(01-15) trihafnium tetranitride surface in R-3m, No. 166, from the bulk band edges / ML-DFT (r2SCAN) / ionization potential 4.5 eV